Estimates for ideal, clean interfaces

| Formula | Theory | Remark | Result |
|---|---|---|---|
| cubic HoTe (100) on a MAX-phase V$_{2}$GaC (10-10) substrate | ML-predicted r2SCAN+rVV10 | - | work per unit area to separate the interface into two free surfaces 1.26 J/m2 |
| Zn (0001) coating on ZnO (11−20) | ML-predicted r2SCAN+rVV10 | this method failed a lab check: a work of adhesion's change between two substrates | reversible work per unit area to separate the interface into two free surfaces 1.02 J/m2 |
| orthorhombic Cs$_{2}$Se$_{3}$ (010) on a defect chalcopyrite ZnIn$_{2}$Se$_{4}$ (100) substrate | ML-predicted r2SCAN+rVV10 | - | work per unit area to separate the interface into two free surfaces 0.24 J/m2 |
| Ba (110) coating on SrO-ended SrTiO$_{3}$ (001) | ML-predicted r2SCAN+rVV10 | this method failed a lab check: a work of adhesion's change between two substrates | reversible work per unit area to separate the interface into two free surfaces 0.63 J/m2 |
| Ir (001) coating on TaSi$_{2}$ (10−11) | ML-predicted r2SCAN+rVV10 | this method has passed no lab check, and failed one on pairs that react | reversible work per unit area to separate the interface into two free surfaces 5.15 J/m2 |
| orthorhombic V$_{6}$Si$_{5}$ (010) on a monoclinic TaSb$_{2}$ (20-1) substrate | ML-predicted r2SCAN+rVV10 | - | work per unit area to separate the interface into two free surfaces 1.98 J/m2 |
| Fm-3m ZrB12(111) on Fm-3m Rb2S(111) | ML-predicted r2SCAN+rVV10 | this method failed a lab check: work of separation | work per unit area to separate the interface into two free surfaces 0.63 J/m2 |
| monoclinic BiVO$_{4}$ (010) on a cubic BaSe (100) substrate | ML-predicted r2SCAN+rVV10 | - | work per unit area to separate the interface into two free surfaces 0.56 J/m2 |
| tetragonal CuAl$_{2}$ (110) on a cubic BaF$_{2}$ (110) substrate | ML-predicted r2SCAN+rVV10 | this method failed a lab check: work of separation | work per unit area to separate the interface into two free surfaces 0.84 J/m2 |
| P63/mmc Nd(0001) on P63/mmc Li3P(10-10) | ML-predicted r2SCAN+rVV10 | this method failed a lab check: work of separation | work per unit area to separate the interface into two free surfaces 0.99 J/m2 |
| C2/m NbTe2(10-1) on R-3m SrSn2As2(0001) | ML-predicted r2SCAN+rVV10 | - | work per unit area to separate the interface into two free surfaces 0.31 J/m2 |
| P-6m2 WN(10-12) on Pnma BiCuS2(001) | ML-predicted r2SCAN+rVV10 | this method failed a lab check: work of separation | work per unit area to separate the interface into two free surfaces 2.67 J/m2 |
| Fm-3m NdS(100) on P6322 Ni3N(0001) | ML-predicted r2SCAN+rVV10 | - | work per unit area to separate the interface into two free surfaces 2.58 J/m2 |
| P4/mmm NbRu(110) on Cmc21 Cs2S3(110) | ML-predicted r2SCAN+rVV10 | this method failed a lab check: work of separation | work per unit area to separate the interface into two free surfaces 1.56 J/m2 |
| tetragonal TaMoN (001) on a tetragonal K$_{2}$PdCl$_{4}$ (001) substrate | ML-predicted r2SCAN+rVV10 | this method failed a lab check: work of separation | work per unit area to separate the interface into two free surfaces 0.92 J/m2 |
| Pm-3n Mo3Ge(110) on Pm-3m RuAl(110) | ML-predicted r2SCAN+rVV10 | - | work per unit area to separate the interface into two free surfaces 4.76 J/m2 |